ML-r2SCAN+rVV10 shifted to the HSE06 gap predicts that Sr2ZnTaO5F (Pc) has a Abbe number of 42. ML-r2SCAN+rVV10 shifted to the HSE06 gap predicts that Fr2SiCl6 (Fm-3m) has a Abbe number of 46. ML-r2SCAN shifted to the HSE06 gap predicts that KAlGe3O8 (Cm) has a Abbe number of 56. ML-r2SCAN shifted to the HSE06 gap gives CdAl2Te2S2 (C2) a Abbe number of 11. ML-r2SCAN shifted to the HSE06 gap predicts that RaSrTa8Br2O20 (P-1) has a Abbe number of 11. ML-r2SCAN+rVV10 shifted to the HSE06 gap gives C9H5ClN2OSe (P-1) a Abbe number of 10. ML-r2SCAN shifted to the HSE06 gap gives CaGaNbO5 (C2/c) a Abbe number of 28. ML-r2SCAN shifted to the HSE06 gap gives MnZn2P2N5 (R3m) a Abbe number of 18. ML-r2SCAN shifted to the HSE06 gap predicts that BaCa4S5 (C2/m) has a Abbe number of 18. ML-r2SCAN with independent particles and HSE06's gap gives Sr6Mo3PN10 (R-3c) a Abbe number of 11. ML-r2SCAN shifted to the HSE06 gap + spin-orbit coupling predicts that BiLa(VO4)2 (P-3m1) has a Abbe number of 18. ML-r2SCAN shifted to the HSE06 gap predicts that BaCa(CO3)2 (P321) has a Abbe number of 65. ML-r2SCAN+U shifted to the HSE06 gap predicts that Sn3Pb3Au2F18 (P21212) has a Abbe number of 28. ML-r2SCAN shifted to the HSE06 gap gives RaAu2F12 (P-43m) a Abbe number of 22. ML-r2SCAN shifted to the HSE06 gap gives SrSeO3 (P21/c) a Abbe number of 43. ML-r2SCAN shifted to the HSE06 gap gives BiN3(PO4)6 (R3) a Abbe number of 15. ML-r2SCAN+rVV10 shifted to the HSE06 gap gives RbBiCu2Cl6 (R3) a Abbe number of 13. ML-r2SCAN+rVV10 shifted to the HSE06 gap gives Mn11H12Cl4CuN2 (C2/c) a Abbe number of 15. ML-r2SCAN+U shifted to the HSE06 gap gives Zn2Cd3P10O30 (P-31m) a Abbe number of 73. ML-r2SCAN+rVV10 shifted to the HSE06 gap gives C8H8Cl3N3O4S2 (P-1) a Abbe number of 28. ML-r2SCAN+rVV10 shifted to the HSE06 gap predicts that KNaCdCl4 (P21/m) has a Abbe number of 40. ML-r2SCAN+rVV10 shifted to the HSE06 gap predicts that PdCl2 (P21/c) has a Abbe number of 6.2. ML-r2SCAN shifted to the HSE06 gap gives SnN2O6 (Cc) a Abbe number of 26. ML-r2SCAN shifted to the HSE06 gap predicts that Mg3SiSeSO3 (P-1) has a Abbe number of 29. ML-r2SCAN shifted to the HSE06 gap predicts that Hf9AgTeO21 (Cmmm) has a Abbe number of 12. ML-r2SCAN shifted to the HSE06 gap predicts that Ga7ScO12 (I213) has a Abbe number of 43. ML-r2SCAN shifted to the HSE06 gap gives Th3Be3Cd2CuSi2O16 (C2/c) a Abbe number of 53. ML-r2SCAN shifted to the HSE06 gap predicts that DyVO4 (P2/c) has a Abbe number of 21. ML-r2SCAN+rVV10 shifted to the HSE06 gap predicts that Ge7H11TiN5O7 (P-1) has a Abbe number of 20. ML-r2SCAN+rVV10 shifted to the HSE06 gap predicts that Mg26H16Ru6 (P-1) has a Abbe number of 8. ML-r2SCAN+rVV10 shifted to the HSE06 gap predicts that SnGeS2 (Immm) has a Abbe number of 8. ML-r2SCAN+rVV10 shifted to the HSE06 gap predicts that CsScF4 (Pnma) has a Abbe number of 84.